About these data: all values are estimated by a machine-learned model of the named method and are neither calculated nor measured. Some random noise has been added.

Surrogate HSE06 predicts the pairwise binding energy for the Sc-on-W substitution paired with one N atom adsorbed on the sheet at nearest-neighbour distance in monolayer WS2 (remark: all defects neutral) to be about 0.5 eV.
Next is an overlayer of Ir(111) on Ti-ended 211 MAX-type Ti2AlN(0001) with B at a dose of 1.3e15 cm^-2 at the buried interface (remark: not checked against measurements), where surrogate r2SCAN puts the work of adhesion (energy per area to part the interface into relaxed surfaces, leaving the impurity where the energy is lower) at about 4.43 J/m2.
For the C_i defect attached to the SeV cluster in Ge (Fd-3m), we find the surrogate HSE06 neutral-interstitial binding energy to be 3.6 eV.
What does surrogate HSE06 give for the total complex binding energy (summed formation energies of the neutral constituents minus that of the neutral cluster) of the Al2S2V cluster in germanium? about 5.3 eV.
Within the surrogate r2SCAN approximation, the interfacial segregation energy for a single Sb atom replacing Si at the boundary between Si(001) and a film of amorphous Zr0.6Tm0.4O1.54N0.17 (remark: an idealized interface; a learned potential made the glass) takes the value about -0.8 eV.
Density functional theory with surrogate r2SCAN puts the solute segregation energy (energy with the dopant at its preferred interface site less that with it in the semiconductor) for an extra Mn atom between lattice sites at the interface of Si(001) with an overlayer of amorphous Ta0.9Nb0.1O2.5 (remark: an idealized interface; a learned potential made the glass) at about 0.5 eV.
With the surrogate r2SCAN functional, the dopant segregation energy (positive if the dopant prefers the semiconductor interior to every interface site) for an extra Pd atom between lattice sites at the junction of IrSi and Si(110) (remark: an idealized interface) works out to -1.82 eV.
Note that the surrogate HSE06 defect binding energy (pair and separate parts all uncharged, positive means bound) for a pair of adjacent defects in HfZrO4 comprising the Mn_Zr substitutional defect and the Cr_i defect is 6.88 eV.
Checked the surrogate r2SCAN energy of segregation (dopant at the optimal interface site minus dopant in the semiconductor) for BaGe on Si(001) with interstitial Li at the interface (remark: an idealized interface) and got -0.3 eV.
For Se at a site normally held by Ge at the interface between V5Si3 (relaxed from COD 1539602) and Ge(001) (remark: an idealized interface), we find the surrogate r2SCAN segregation energy (energy change on moving the dopant from inside the semiconductor to its most stable interface site) to be -3.5 eV.
The short answer is that the surrogate HSE06 total binding energy (neutral cluster relative to all its separate neutral parts, positive if bound) for a complex of one vacancy and two Te and two Zn on adjoining lattice sites in germanium is about 6.79 eV.
According to surrogate HSE06, the pair dissociation energy (energy needed to split the neutral pair into isolated neutral defects) for the nearest-neighbour configuration of B on the Zn sublattice and Ti at an interstitial site in ZnSe (F-43m) equals about 1.8 eV.
The surrogate r2SCAN+rVV10 data give the relaxed adhesion energy (work per area to split the interface, minimized over which surface keeps the impurity) for Ga(010)/CoSi(001) (FeSi structure) with Cr at a coverage of 1.50 ML between film and substrate (remark: this method has passed no lab check, and failed one on pairs that react) as 3.8 J/m2.
As for the V_Ge defect with the La-on-Ge substitution as its nearest neighbour in SiGe, ordered as zinc blende (the real alloy is random), the binding energy (cost of moving the two defects far apart, all species neutral) with surrogate HSE06 comes out at about 3.1 eV.
